Calculated results with some random noise added

[approximate HSE06] polar orthorhombic HfO2, Al-on-Hf substitution next to Y substituting for Hf: energy gain upon Al_Hf(-1) + Y_Hf(-1) → Al_Hf–Y_Hf(-2) = -0.05 eV
[approximate HSE06] 4H-SiC, single C interstitial next to the Cl_C substitutional defect (remark: Cl_C–C_i(0) has rearranged away from the named sites): fixed-charge binding energy for Cl_C(0) + C_i(0) → Cl_C–C_i(0) = 3.93 eV